Estimated by a model fitted to DFT

4H-silicon carbide, Au_Si–Cl_i pair | ML-HSE06 hybrid DFT | binding energy (positive if they attract) (Fermi level at the conduction band's bottom) 0.96 eV
monoclinic gallium(III) oxide, Be_Ga–O_i pair | ML-predicted HSE06 hybrid DFT | binding energy (positive if they attract) (between neutral defects) 1.58 eV
monoclinic ZrO2 (P21/c), Ba on Zr's site next to interstitial C | ML-HSE06 hybrid DFT | binding energy (positive if they attract) (Ba_Zr(-2) + C_i(-2) → Ba_Zr–C_i(-4)) -0.45 eV
β-silicon nitride (P6_3/m), La_Si–P_Si pair | surrogate HSE06 hybrid DFT | binding energy (positive if they attract) (Fermi level at the conduction band's bottom) -0.71 eV
2H-aluminum nitride, La_Al–Li_Al pair | ML-predicted HSE06 hybrid DFT | binding energy (positive if they attract) (La_Al(0) + Li_Al(-2) → La_Al–Li_Al(-2)) 0.27 eV
hexagonal La2O3 (P-3m1), C on La's site next to a vacancy of O | ML-HSE06 hybrid DFT | binding energy (positive if they attract) (C_La(-3) + v_O(0) → C_La–v_O(-3)) 1.81 eV
silicon-I, Bi_Si–Re_Si pair | estimated HSE06 hybrid DFT | binding energy (positive if they attract) (Bi_Si(+1) + Re_Si(0) → Bi_Si–Re_Si(+1)) 0.56 eV
bixbyite indium(III) oxide, Mo_In–H_i pair | ML-predicted HSE06 hybrid DFT | binding energy (positive if they attract) (between neutral defects) -0.28 eV
BN (F-43m), O on N's site next to Sn on B's site | ML-HSE06 hybrid DFT | binding energy (positive if they attract) (O_N(+1) + Sn_B(0) → O_N–Sn_B(+1)) 1.58 eV
ZB gallium(III) arsenide, N_As–Co_i pair | ML-predicted HSE06 hybrid DFT | binding energy (positive if they attract) (N_As(0) + Co_i(+1) + 2 e⁻ → N_As–Co_i(-1)) 0.16 eV
diamond-cubic germanium (Fd-3m), F_Ge–In_Ge pair | ML-predicted HSE06 hybrid DFT | binding energy (positive if they attract) (F_Ge(+1) + In_Ge(-1) → F_Ge–In_Ge(0)) 1.52 eV
wurtzite gallium(III) nitride (P6_3mc), Mn_Ga–Zn_Ga pair | estimated HSE06 hybrid DFT | binding energy (positive if they attract) (Fermi level at the valence band's top) 0.75 eV
hafnium orthosilicate (HfSiO4) (I4_1/amd), S_O–Va_Si pair | ML-predicted HSE06 hybrid DFT | binding energy (positive if they attract) (S_O(0) + v_Si(-2) → S_O–v_Si(-2)) 4.53 eV
IGZO (InGaZnO4) (P2/m), Mg_In–W_In pair, an ordered alloy | ML-estimated HSE06 hybrid DFT | binding energy (positive if they attract) (between neutral defects) 2.88 eV
sinoite (disilicon dinitride oxide), Ba_Si–C_i pair | estimated HSE06 hybrid DFT | binding energy (positive if they attract) (Ba_Si(0) + C_i(+2) → Ba_Si–C_i(+2)) 1.98 eV
molybdenite (molybdenum disulphide) (P6_3/mmc), P_S–Se_S pair | ML-predicted HSE06 hybrid DFT | binding energy (positive if they attract) (P_S(-1) + Se_S(0) → P_S–Se_S(-1)) -0.04 eV